Rough figures, taken from calculations and perturbed at random

alpha-quartz SiO2 (P3221), C on O's site next to interstitial Cu / approximate HSE06 / (0/-1) level measured from the valence band maximum: 5.52 eV
monoclinic HfO2 (P21/c), C on O's site next to Sr on Hf's site / approximate HSE06 / binding energy (positive if they attract) (C_O(+4) + Sr_Hf(-2) → C_O–Sr_Hf(+2)): 2.9 eV
germanium, nearest-neighbour configuration of B on the Ge sublattice and the V_Ge defect / approximate HSE06 / fixed-charge binding energy for B_Ge(-1) + v_Ge(-2) → B_Ge–v_Ge(-3): -0.52 eV
β-Si3N4, Mg_Si substitutional defect paired with one Mg atom in place of a host Si atom at nearest-neighbour distance / approximate HSE06 / energy released by the reaction Mg_Si(-1) + Mg_Si(-1) → Mg_Si–Mg_Si(-2): 0.24 eV
Al2O3 (R-3c), Ag_int [+2], corundum, unpaired electrons: 1 / approximate r2SCAN / rate-limiting migration barrier (in all three dimensions): 1.49 eV
Ti (P63/mmc), vanadium migration by the vacancy mechanism, hcp, on Ti's site, paired with a vacancy of Ti / approximate r2SCAN (remark: The search reached its limit of time before it had tried every likely hop, so a lower path is likelier than usual) / barrier to long-range migration in three dimensions: 0.34 eV
zinc-blende SiC, O_C substitutional defect directly beside N at a site normally held by C / approximate HSE06 / +3/+2 thermodynamic level below the CBM: 0.78 eV
zinc-blende SiGe (F-43m), Sb atom occupying a Si site next to Sn on the Ge site, an ordered alloy / approximate HSE06 (remark: Sn_Ge(0) can rearrange into a lower defect) / pair binding energy for a Fermi level at the conduction band's bottom: -0.01 eV